Q: What does ML-DFT-r2SCAN give for monoclinic TiMg15Ba8O32 in C2/m?
A: The average volume per atom is 13.3 Å3/atom.

Q: What does ML-r2SCAN shifted to the HSE06 gap give for hexagonal Zn5As3O12Cl in P63/m?
A: The ordinary index n_o at 589 nm (E ⊥ c) is 1.82.

Task: estimate the ML-r2SCAN+U result for trigonal V4Mn11O21 in P-3c1.
Answer: effective hole mass for density of states calculations 7.0 m₀

Q: What does ML-DFT-r2SCAN give for monoclinic Ag3F8 in P21/c?
A: The transverse contraction ratio is 0.306.